A fitted model's guesses for real and hypothetical materials

According to ML-r2SCAN+SOC, La$_3$Al$_{10}$Bi$_3$O$_{24}$ [Ia$\bar{3}$d] has a conduction spin splitting coefficient α of 0.0000 eV Å.
At the ML-r2SCAN+U level, SrMg(TeO4)2 [R-3] (at 300 K) shows a median lifetime (heat carriers) of 1.74 ps.
At the ML-r2SCAN meta-GGA level, Sc2VAg12Sn [Cm] shows a least unscreened plasma energy over polarisations of 2.52 eV.
At the ML-r2SCAN meta-GGA level, SrFeOGe$_2$ [Fmmm] shows a unscreened plasma energy of free electrons of 1.76 eV.
At the ML-PBEsol+U level, Sr$_5$Hf$_5$O$_{13}$ [P$\bar{1}$] shows a strongest infrared line's intensity of 2871 km/mol.
At the ML-r2SCAN+rVV10 level, the cubic LuMg (100)/zinc-blende BN (100) interface shows a shortest distance across of 2.12 Å.
At the ML-r2SCAN shifted to the HSE06 gap level, huntite-type LuAl$_3$(BO$_3$)$_4$ shows an onset of direct absorption at 10 per μm of 8.30 eV.
At the ML-r2SCAN meta-GGA level, Co$_2$NiSn [Fm$\bar{3}$m] shows an isochoric specific heat at 298 K of 0.319 J/(g K).
At the ML-HSE06+D3 level, BiAuMo$_2$O$_8$ [C2/m] shows a magnetic moment of 0.000 μB per atom.
At the ML-r2SCAN with HSE06 band edges level, the selenium vacancy (V$_{\mathrm{Se}}$) in Ag$_2$Al$_2$SeS$_3$ [C2] (remark: further charges may be stable) shows a transition level below conduction band (0/-1) of 0.57 eV.
According to ML-r2SCAN meta-GGA, TiTaW$_6$Hg [P4/nmm] has an absorption of a small sphere in water (700 to 1350 nm) of 3.89 μm²/μm³.
At the ML-HSE06 hybrid DFT level, SrInPrCo$_2$ThO$_8$ [Pma2] (remark: 4f moments left out) shows a magnetisation of 0.000 T.